Estimates, from a fitted model

ML-estimated band gap [electron volts]
KPPb0.96Eu0.04S4 2.57
strontium lanthanum tin oxide (SrLa2Sn3O10) 4.18
cadmium platinum oxide (CdPt3O4) 0.62
SnAlNO4 3.43
GdNb2BO8 4.47
manganese cadmium titanium nitride (Mn0.2Cd0.8TiN2) 1.71
Ba2B5BrO9 5.88
KNbN2 2.34